About these data: all values are estimated by a machine-learned model of the named method and are neither calculated nor measured. Some random noise has been added.

This section concerns the H_i defect at the interface of Si(111) with an overlayer of Zr5Ge3 (remark: an idealized interface), whose interfacial dopant segregation energy in ML-predicted r2SCAN is -1.5 eV.
Going by ML-predicted HSE06, the interstitial trapping energy for a vacancy whose nearest neighbours include four Se in Si (Fd-3m) after capturing one Co atom in an interstitial position (remark: all defects neutral) should be 0.8 eV.
The ML-predicted HSE06 value of the association energy (energy released on pairing, with all species neutral) for the nearest-neighbour configuration of substitutional As on the O site and the Ag_Ce substitutional defect in fluorite CeO2 is about 3.91 eV.
The ML-predicted HSE06 value of the pairing energy (isolated neutral defects minus neutral pair, positive if bound) for a pair of adjacent defects in rutile GeO2 comprising a single Hf atom replacing Ge and an extra C atom between lattice sites is about -0.3 eV.
The ML-predicted r2SCAN bulk-to-interface transfer energy (dopant energy at the best interface site minus that in the semiconductor) for a single Te atom replacing Ge at the junction of Lu3Si5 and Ge(110) (remark: an idealized interface) is about -2.50 eV.
ML-predicted HSE06 predicts the total vacancy-dopant binding energy for the vacancy-centred AsTe3V cluster in Ge (remark: all defects neutral) to be 8.3 eV.
If ML-predicted HSE06 is used for an extra Pd atom between lattice sites immediately neighbouring the Se_As substitutional defect in InGaAs2, the resulting neutral binding energy (referenced to the two isolated neutral defects, positive if pairing is favoured) is 0.5 eV.
In the ML-predicted r2SCAN description of the Sb-on-Si substitution at an interface site in the Au/Si(111) stack (remark: an idealized interface), the segregation energy (dopant energy at the best interface site minus that inside the semiconductor) is -1.3 eV.
For Mg at a site normally held by Si in the interfacial region of Ti5Sn3/Si(111) (remark: an idealized interface), the energy of segregation (dopant at the optimal interface site minus dopant in the semiconductor) at the ML-predicted r2SCAN level of theory is about -2.6 eV.
With exchange and correlation described by ML-predicted r2SCAN, the separation energy per unit area (after relaxation, impurity kept on the side that minimizes the energy) for the Pt(111)/rock salt-type VN(001) interface with 4.3e14 atoms/cm² of O (remark: not checked against measurements) is 0.27 J/m².
The short answer is that the ML-predicted HSE06 association energy (energy released on pairing, with all species neutral) for the Zr interstitial with a single Ba atom replacing Ga as its nearest neighbour in zinc-blende GaP is 3.3 eV.
The ML-predicted r2SCAN functional places the bulk-to-interface transfer energy (dopant energy at the best interface site minus that in the semiconductor) for the Ru interstitial in the interfacial region of amorphous Sc0.9Al0.1O1.5/Si(001) (remark: an idealized interface; a learned potential made the glass) at about -0.3 eV.
Density functional theory with ML-predicted HSE06 puts the neutral complex binding energy for the nearest-neighbour configuration of Sb occupying one C site and substitutional Zr on the Si site in 4H-SiC at about 0.1 eV.
Applied to an extra Zn atom between lattice sites immediately neighbouring an extra Ru atom between lattice sites in zircon, ZrSiO4 (remark: all defects neutral), ML-predicted HSE06 gives the pairwise binding energy as -0.20 eV.
This section concerns a complex of the Au interstitial and the Ru interstitial at nearest-neighbour separation in fluorite CaF2 (remark: all defects neutral), whose defect-defect binding energy in ML-predicted HSE06 is 4.3 eV.
The ML-predicted HSE06 data give the association energy (energy released on pairing, with all species neutral) for Bi substituting for O as a nearest neighbour of one Mg atom in place of a host Sc atom in bixbyite Sc2O3 as 1.3 eV.
